Estimated by a model fitted to DFT

Cr3C2(101) on top of Ni(110) by ML-predicted r2SCAN+rVV10 => work of separation 4.1 J/m2
P21 Te2O5(001) on Pm-3m SrTiO3(100) by ML-predicted r2SCAN+rVV10 => work of separation 0.6 J/m2
ZrSiSe(001) on top of Bi2Ir2O7(110) by ML-predicted r2SCAN+rVV10 => work of separation 1.2 J/m2
YSi(111) on top of MgSiAs2(110) by ML-predicted r2SCAN+rVV10 (remark: this method failed a lab check: work of separation) => work of separation 1.5 J/m2